Rough figures, taken from calculations and perturbed at random.

With the approximate r2SCAN functional, the lowest site segregation energy ΔE_seg for molybdenum in platinum at 700 K works out to about -0.18 eV.
For the lowest site segregation energy ΔE_seg for gold in aluminum at 750 K, the approximate r2SCAN value is -0.5 eV.
Result for technetium in aluminum at 450 K, approximate r2SCAN level, lowest site segregation energy ΔE_seg: about -0.47 eV.
If approximate r2SCAN is used for Sb in Ir at 750 K, the resulting lowest site segregation energy ΔE_seg is -1.25 eV.
The approximate r2SCAN data give the lowest site segregation energy ΔE_seg for Ge in Ag at 700 K as about -0.22 eV.
Our approximate r2SCAN estimate of the lowest site segregation energy ΔE_seg for lanthanum in aluminum at 400 K is about -2.23 eV.
[approximate r2SCAN] The lowest site segregation energy ΔE_seg for Mo in Ru at 900 K is about -0.2 eV.
The short answer is that the approximate r2SCAN lowest site segregation energy ΔE_seg for molybdenum in tungsten at 800 K is -0.25 eV.
[approximate r2SCAN] The lowest site segregation energy ΔE_seg for palladium in rhodium at 450 K is -0.28 eV.
The approximate r2SCAN functional places the lowest site segregation energy ΔE_seg for yttrium in palladium at 750 K at about -0.78 eV.
For magnesium in nickel at 600 K, the approximate r2SCAN lowest site segregation energy ΔE_seg is about -0.35 eV.
Estimated lowest site segregation energy ΔE_seg for cadmium in iridium at 550 K (approximate r2SCAN): about -1.02 eV.
As for sodium in ruthenium at 800 K, the lowest site segregation energy ΔE_seg with approximate r2SCAN comes out at about -1.35 eV.
With exchange and correlation described by approximate r2SCAN, the lowest site segregation energy ΔE_seg for Ir in Ta at 550 K is -0.22 eV.
